Estimates, from a fitted model

Columns: ML-estimated enthalpy of formation from the elements [eV/atom]; ML-estimated bulk modulus [GPa]; ML-estimated Debye temperature [K]
Gd2SSe2 = -2.23, 69, 241
Sc5Ge3 = -0.96, 91, 427
Sr3AlN3 = -1.02, 78, 361
Sc4Ga3 = -0.64, 84, 352
SBrF11 = -1.37, 10.2, 180
Nb6.47Ni6.53 = -0.22, 197, 339
GaBrO = -1.71, 28.9, 230
Cs2NaBCl6 = -1.92, 16.6, 174
LaSn2 = -0.72, 55, 218
Na2NiSeS = -0.93, 39.5, 275
Cs0.92Rb0.08F = -2.87, 25.0, 172
HfAl2.22Zn0.78 = -0.43, 111, 414
SbSn6Se8 = -0.38, 32.4, 172
Cs7Cu6Cl19 = -1.49, 16.0, 154
SbIr = -0.33, 172, 256
Mn3Fe = -0.05, 118, 426